{"compound": "In0.875Al0.125As/Al0.4375Ga0.5625As0.0625Sb0.9375 on In0.375Al0.625As(110)", "method": "ML-HSE06 with spin–orbit coupling", "remark": "this method failed a lab check", "hole barrier from the first layer into the second [eV]": -0.60}
{"compound": "Ge/AlP₀.₈₁₂₅As₀.₁₈₇₅ heterojunction grown on GaAs(001)", "method": "ML-HSE06 with spin–orbit coupling", "remark": "this method failed a lab check", "hole barrier from the first layer into the second [eV]": 1.47}
{"compound": "AlSb/MgS₀.₀₆₂₅Se₀.₅₆₂₅Te₀.₃₇₅ heterojunction grown on InAs(001)", "method": "ML-HSE06 with spin–orbit coupling", "remark": "this method failed a lab check", "hole barrier from the first layer into the second [eV]": 1.56}
{"compound": "Ga₀.₃₇₅In₀.₆₂₅As/AlSb₀.₄₃₇₅As₀.₅₆₂₅ heterojunction grown on AlAs₀.₃₁₂₅Sb₀.₆₈₇₅(001)", "method": "ML-HSE06 with spin–orbit coupling", "remark": "this method failed a lab check", "hole barrier from the first layer into the second [eV]": 0.10}
{"compound": "In₀.₈₁₂₅Ga₀.₁₈₇₅As₀.₁₈₇₅P₀.₈₁₂₅/Hg₀.₃₁₂₅Zn₀.₆₈₇₅Se₀.₆₈₇₅Te₀.₃₁₂₅ heterojunction grown on GaAs₀.₉₃₇₅P₀.₀₆₂₅(001)", "method": "ML-HSE06 with spin–orbit coupling", "remark": "this method failed a lab check", "hole barrier from the first layer into the second [eV]": -0.21}
{"compound": "AlSb₀.₁₈₇₅As₀.₈₁₂₅/Ga₀.₅Al₀.₅As heterojunction grown on In₀.₃₇₅Ga₀.₆₂₅As(110)", "method": "ML-HSE06 with spin–orbit coupling", "remark": "this method failed a lab check", "hole barrier from the first layer into the second [eV]": -0.07}
{"compound": "Ga₀.₃₇₅In₀.₆₂₅As/Ga₀.₆₈₇₅Al₀.₃₁₂₅As heterojunction grown on In₀.₈₇₅Al₀.₁₂₅P(110)", "method": "ML-HSE06 with spin–orbit coupling", "remark": "this method failed a lab check", "hole barrier from the first layer into the second [eV]": 0.18}
{"compound": "In₀.₇₅Ga₀.₂₅As₀.₈₇₅P₀.₁₂₅/In₀.₁₈₇₅Al₀.₈₁₂₅As₀.₇₅Sb₀.₂₅ heterojunction grown on In₀.₆₂₅Al₀.₃₇₅As(110)", "method": "ML-HSE06 with spin–orbit coupling", "remark": "this method failed a lab check", "hole barrier from the first layer into the second [eV]": 0.08}
{"compound": "MgS₀.₇₅Se₀.₁₂₅Te₀.₁₂₅/Si heterojunction grown on MgS₀.₉₃₇₅Se₀.₀₆₂₅(110)", "method": "ML-HSE06 with spin–orbit coupling", "remark": "this method failed a lab check", "hole barrier from the first layer into the second [eV]": -1.50}
{"compound": "GaAs/Al₀.₃₁₂₅Ga₀.₆₈₇₅As₀.₅P₀.₅ heterojunction grown on GaP(110)", "method": "ML-HSE06 with spin–orbit coupling", "remark": "this method failed a lab check", "hole barrier from the first layer into the second [eV]": 0.55}
{"compound": "Ge/Ge₀.₆₈₇₅Si₀.₃₁₂₅ heterojunction grown on GaAs₀.₁₈₇₅P₀.₈₁₂₅(001)", "method": "ML-HSE06 with spin–orbit coupling", "remark": "this method failed a lab check", "hole barrier from the first layer into the second [eV]": 0.33}
{"compound": "GaP₀.₈₁₂₅As₀.₁₈₇₅/AlP heterojunction grown on In₀.₁₂₅Ga₀.₈₇₅P(001)", "method": "ML-HSE06 with spin–orbit coupling", "remark": "this method failed a lab check", "hole barrier from the first layer into the second [eV]": 0.73}
{"compound": "GaP₀.₅₆₂₅As₀.₄₃₇₅/In₀.₃₁₂₅Al₀.₅₆₂₅Ga₀.₁₂₅As heterojunction grown on In₀.₃₇₅Al₀.₆₂₅As(001)", "method": "ML-HSE06 with spin–orbit coupling", "remark": "this method failed a lab check", "hole barrier from the first layer into the second [eV]": 0.29}
{"compound": "In₀.₆₈₇₅Al₀.₂₅Ga₀.₀₆₂₅Sb/Al₀.₉₃₇₅In₀.₀₆₂₅Sb heterojunction grown on GaSb(001)", "method": "ML-HSE06 with spin–orbit coupling", "remark": "this method failed a lab check", "hole barrier from the first layer into the second [eV]": 0.47}
{"compound": "Al₀.₂₅In₀.₇₅P/Al₀.₇₅In₀.₂₅As heterojunction grown on GaAs(110)", "method": "ML-HSE06 with spin–orbit coupling", "remark": "this method failed a lab check", "hole barrier from the first layer into the second [eV]": -0.21}
{"compound": "Ga₀.₉₃₇₅Al₀.₀₆₂₅As/Ga₀.₁₂₅In₀.₈₇₅P heterojunction grown on InP(001)", "method": "ML-HSE06 with spin–orbit coupling", "remark": "this method failed a lab check", "hole barrier from the first layer into the second [eV]": 0.54}